The numbers that follow are not calculations or measurements: all are machine-learned estimates of what the specified method would give. Some random noise has been added.

Based on estimated HSE06 hybrid DFT, the binding energy (positive if they attract) (between neutral defects) for the niobium-chromium pair (Nb(i)–Cr(N)) in sinoite (Si2N2O) is estimated at 3.45 eV.
Estimated r2SCAN meta-GGA predicts the segregation energy (negative when the best interface site is more stable than a site inside the semiconductor) for the Cr (bcc)/Ge(001) interface with the scandium interstitial (remark: an idealized interface) to be about -2.9 eV.
The work of separation that estimated r2SCAN+rVV10 assigns to baddeleyite-type HfO2(111) coated with CuZn(110), with 2.1 atoms/nm² of oxygen at the boundary (remark: this method failed a lab check: a work of adhesion's change between two substrates) is 1.5 J/m².
For the CuZn(110)/TaSi2(11-21) interface after the addition of 10.4 aluminum atoms per square nanometre (remark: this method has passed no lab check, and failed one on pairs that react), the relaxed separation work at the estimated r2SCAN+rVV10 level of theory is 2.5 J/m².
The predicted interfacial work of separation (both surfaces relaxed, impurity retained by the one that binds it more strongly) for W(110) on PtCoO2(11-20) with a sheet density of 8.7e14 oxygen atoms per cm² where the two meet (remark: not checked against measurements), using estimated r2SCAN meta-GGA, is 1.1 J/m².
Applied to an O–Sc defect pair (O_i–Sc_i) in Si, estimated HSE06 hybrid DFT gives the complex binding energy (neutral defects, energy released on pairing) as 1.1 eV.
This section concerns the As–vacancy complex (As<sub>C</sub>–V<sub>Si</sub>) in 3C-CSi (F-43m), whose pair binding energy (neutral defects, energy cost of separating the pair) in estimated HSE06 hybrid DFT is about 4.80 eV.
Turning to a vacancy with two P on neighbouring lattice sites in diamond cubic Si (Fd-3m) after capturing aluminum at an interstitial site (remark: all defects neutral), the estimated HSE06 hybrid DFT interstitial trapping energy amounts to 5.4 eV.
As for the (Ni_Ge–Ba_Si) defect complex in zincblende SiGe (F-43m, cubic, atomically ordered alloy), the binding energy (positive if they attract) (between neutral defects) with estimated HSE06 hybrid DFT comes out at 2.1 eV.
Within the estimated r2SCAN meta-GGA approximation, the relaxed film-substrate work of separation for RuO2(101) coated with Au(111), with aluminum at a dose of 5.1e14 cm^-2 at the boundary (remark: not checked against measurements) takes the value about 0.68 J/m².
Note on Y on Si's site next to interstitial vanadium in zinc-blende SiGe (F-43m, an ordered alloy): pair binding energy (energy released on pairing) for neutral defects with estimated HSE06 hybrid DFT is 2.06 eV.
For the Ba(110)-on-TiN(110) interface carrying 3.0 atoms/nm² of carbon (remark: this method has passed no lab check, and failed one on pairs that react), the work of separation (relaxed, with the impurity staying on whichever surface gives the lower energy) at the estimated r2SCAN+rVV10 level of theory is 2.1 J/m².
Checked the estimated r2SCAN+rVV10 relaxed separation energy per unit area for an overlayer of Sn(100) on β-silicon nitride-type Si3N4(0001) with 3.3 atoms of sulfur per square nanometre at the buried interface (remark: this method failed its lab check) and got 0.7 J/m².
The estimated r2SCAN meta-GGA functional places the dopant segregation energy for the carbon interstitial at the interface that Ge(001) forms with Ti3Cu4 (remark: an idealized interface) at -4.91 eV.
Q: What is the estimated HSE06 hybrid DFT pair binding energy (positive if bound) for neutral pair from neutral constituents for a complex of substitutional chlorine on the carbon site and substitutional chlorine on the carbon site in 3C-silicon carbide (F-43m, cubic)? A: -0.07 eV.
